Rough figures, taken from calculations and perturbed at random

[approximate HSE06] 2H-AlN, Ga on Al's site next to a vacancy of N: E(+2/+1) − E_VBM = 1.06 eV
[approximate HSE06] Si2N2O in Cmc21, Si vacancy beside the N vacancy (remark: v_N–v_Si(-1) can rearrange into a lower defect; v_N–v_Si can rearrange into a lower defect): location of ε(0/-1) above the valence band edge = 1.73 eV
[approximate HSE06] CuAu-I ordered InGaAs2 in P-4m2, Si_Ga-H_i complex, an ordered alloy (remark: Si_Ga–H_i(+2) can rearrange into a lower defect): location of ε(+2/0) above the valence band edge = 0.62 eV
[approximate HSE06] rutile SnO2, Ta on the Sn sublattice immediately neighbouring the Sb-on-Sn substitution (remark: at or just beyond a band edge in HSE06): +2/0 level relative to the VBM = 3.11 eV